At the ML-r2SCAN+rVV10 level, Nb2SbSe2 (P21/m) shows a predicted Eg of 0.00 eV.
At the ML-r2SCAN with HSE06's shift level, amorphous 50ZnO–31TiO2–19SiO2 (mol%) (remark: a learned potential made the glass; this method failed a lab check) shows a predicted Tauc band gap of 4.25 eV.